Machine-learning estimates for possibly hypothetical materials.

At the ML-r2SCAN meta-GGA level, Mg2ScSi6 (Pbam) shows an αV/3 at 300 K of 12.5 ×10⁻⁶ K⁻¹.
According to ML-r²SCAN+rVV10, a (011)-oriented surface of LaAlTe2 (P21/m) has a valence band maximum below the vacuum level of 4.30 eV.
According to ML-r2SCAN meta-GGA, one rhodium and one scandium atom with their lattice sites swapped in Sr3ScRhSe6 (R-3c) (charge: 0) has a close anti-site pair energy of 1.77 eV.
At the ML-HSE06 + spin-orbit coupling level, In0.4375Ga0.5625As/In0.3125Al0.6875As0.875P0.125 on GaAs(001) (remark: this method failed a lab check) shows a conduction band discontinuity ΔEc (positive if higher in In0.3125Al0.6875As0.875P0.125) of 0.55 eV.
At the ML-r2SCAN meta-GGA level, Sr3TaO5 (P3) (remark: without LO-TO splitting) shows a highest Γ-point phonon frequency of 733 1/cm.
According to ML-r2SCAN meta-GGA, Cr2HfO8 (Pmn21) has a static dielectric constant κ of 11.3.
At the ML-r²SCAN+rVV10 level, a two-layer VW2Te2 slab (remark: this method failed a lab check) shows a work of separation W_sep of 0.382 J m⁻².
At the ML-HSE06 hybrid DFT level, the (01-15) surface of Zn2FeGa3O8 (R-3m) (from the bulk band edges) shows a valence band maximum below the vacuum level of 7.52 eV.